Learned estimates of DFT results for real and hypothetical materials (not simulated directly).

compound	space group	system	functional	remark	result
hexagonal Al<sub>3</sub>PdSi<sub>2</sub>Y<sub>3</sub>	P-62m	-	ML-r2SCAN	-	predicted band gap 0.00 eV
amorphous Si61Co39 oxynitride with 52% N	-	-	ML-r2SCAN	a learned potential made the glass	static dielectric constant 9.2
amorphous Al<sub>10</sub>Ga<sub>6</sub>Ge<sub>15</sub>Te<sub>47</sub>S<sub>22</sub> (at.%)	-	-	ML-r2SCAN+D3	a learned potential made the glass	predicted gap without tail states 1.18 eV
Ca5Au2Ge	I4/mcm	-	ML-r2SCAN	-	energy of formation -0.69 eV/atom
amorphous Hf51Zr21Sn19Nb9 oxide	-	-	ML-r2SCAN with HSE06's shift	a learned potential made the glass; this method failed a lab check	predicted Tauc gap 4.40 eV
rhombohedral B<sub>6</sub>Fe<sub>12</sub>Y	R-3m	(10-11) face	ML-r2SCAN	-	surface energy 2.48 J/m2
kesterite-type Cu<sub>2</sub>SiTe<sub>4</sub>Zn	-	temperature: 300	ML-r2SCAN+rVV10	-	mean lattice thermal conductivity with one isotope of each element at 300 K by the Boltzmann equation in r2SCAN 9.0 W/(m K)
trigonal B<sub>2</sub>C<sub>6</sub>Mg	P-31m	(0001) face	ML-r2SCAN	-	surface energy 0.78 J/m2